Machine-learning estimates, not calculations

## Pna21 ZnGeN2(100) on P-3m1 ZrSe2(0001)
ML-predicted r²SCAN+rVV10 results
interface separation energy: 0.48 J m⁻²